Machine-learning estimates, not calculations

## hexagonal LiPd(0001)/cubic LuPd(111) stack
surrogate r2SCAN+rVV10 results
work of separation: 3.2 J/m²

## Fm-3m Ni(100) on P42/m PdS(001)
surrogate r2SCAN+rVV10 results
remark: this method failed a lab check: work of separation
work of separation: 2.9 J/m²

## cubic RuAl(110)/tetragonal Ta2Si(112) stack
surrogate r2SCAN+rVV10 results
work of separation: 4.3 J/m²

## cubic RuGe(100)/ε-ZnO2H2(101) stack
surrogate r2SCAN+rVV10 results
work of separation: 0.9 J/m²

## tetragonal TiAl(001)/B1 NdTe(100) stack
surrogate r2SCAN+rVV10 results
work of separation: 2.3 J/m²

## interface between Fe(110) and LiNbO3(11−20)
surrogate r2SCAN+rVV10 results
remark: this method failed a lab check: a work of adhesion's change between two substrates
work of separation: 1.5 J/m²

## MgCu2-type YPt2(110)/orthorhombic Sc2Se3(001) stack
surrogate r2SCAN+rVV10 results
remark: this method failed a lab check: work of separation
work of separation: 1.3 J/m²

## Fd-3m LaRu2(100) on F-43m AlAs(110)
surrogate r2SCAN+rVV10 results
remark: this method failed a lab check: work of separation
work of separation: 2 J/m²

## hexagonal Sr(0001)/tetragonal WSi2(101) stack
surrogate r2SCAN+rVV10 results
work of separation: 2.3 J/m²

## Im-3m Ta(100) on P212121 Ag2SiO3(001)
surrogate r2SCAN+rVV10 results
remark: this method failed a lab check: work of separation
work of separation: 3.4 J/m²

## Pt3Sn(111) on Ta-ended TaN(0001) (tungsten carbide structure)
surrogate r2SCAN+rVV10 results
remark: this method has passed no lab check, and failed one on pairs that react
work of separation: 5.5 J/m²

## Im-3m Cs(100) on P63/mmc Lu(10-11)
surrogate r2SCAN+rVV10 results
work of separation: 0.6 J/m²

## anti-ThCr2Si2-type Gd2BiO2(101)/CdI2-type PdTe2(0001) stack
surrogate r2SCAN+rVV10 results
work of separation: 0.9 J/m²

## rhombohedral RbNdSe2(10-14)/hexagonal BeO(10-10) stack
surrogate r2SCAN+rVV10 results
work of separation: 0.7 J/m²

## 3C-Ag(111)/rhombohedral Sb(0001) stack
surrogate r2SCAN+rVV10 results
work of separation: 1 J/m²

## tetragonal Ta3B2(110)/rhombohedral Ti5Al2C3(0001) stack
surrogate r2SCAN+rVV10 results
work of separation: 4.9 J/m²

## Pnma TiB(101) on R-3c MgCO3(10-14)
surrogate r2SCAN+rVV10 results
remark: this method failed a lab check: work of separation
work of separation: 1.5 J/m²

## Pm-3m PrMg(110) on P21/c LaTaO4(100)
surrogate r2SCAN+rVV10 results
remark: this method failed a lab check: work of separation
work of separation: 1.3 J/m²

## orthorhombic Mo2C(010)/zinc-blende AgI(111)B stack
surrogate r2SCAN+rVV10 results
remark: this method failed a lab check: work of separation
work of separation: 1.8 J/m²

## CuAu-I-type MnPt(101)/hexagonal Nb2AlC(0001) stack
surrogate r2SCAN+rVV10 results
work of separation: 4.4 J/m²

## hexagonal Ti(10-11)/cubic MgPd(111) stack
surrogate r2SCAN+rVV10 results
work of separation: 3.6 J/m²

## tetragonal Ta3B2(100)/hexagonal Mg(0001) stack
surrogate r2SCAN+rVV10 results
work of separation: 2.5 J/m²

## α-Ga(111)/hexagonal Nb3Te4(10-10) stack
surrogate r2SCAN+rVV10 results
work of separation: 1.3 J/m²

## monoclinic MoTe2(001)/cubic NbC(100) stack
surrogate r2SCAN+rVV10 results
work of separation: 0.8 J/m²

## interface between Cd(0001) and TaN-terminated tungsten carbide-structured TaN(10−11)
surrogate r2SCAN+rVV10 results
remark: this method has passed no lab check, and failed one on pairs that react
work of separation: 1.7 J/m²

## orthorhombic PdSi(101)/tetragonal AgAlS2(110) stack
surrogate r2SCAN+rVV10 results
remark: this method failed a lab check: work of separation
work of separation: 1.1 J/m²

## tetragonal RbN3(101)/orthorhombic CaSc2O4(001) stack
surrogate r2SCAN+rVV10 results
work of separation: 0.8 J/m²

## cubic ZnAl2O4(110)/tetragonal ZnGeAs2(110) stack
surrogate r2SCAN+rVV10 results
work of separation: 1.1 J/m²

## orthorhombic Si2CN4(100)/tetragonal GeO2(100) stack
surrogate r2SCAN+rVV10 results
work of separation: 1.6 J/m²

## Al(001) on CaF2(110) (fluorite structure)
surrogate r2SCAN+rVV10 results
remark: this method failed a lab check: a work of adhesion's change between two substrates
work of separation: 0.4 J/m²

## Pm-3m PaIr3(110) on Pnma LaInO3(001)
surrogate r2SCAN+rVV10 results
remark: this method failed a lab check: work of separation
work of separation: 3 J/m²

## cubic SrTl(110)/trigonal Ni2In3(10-10) stack
surrogate r2SCAN+rVV10 results
work of separation: 1.7 J/m²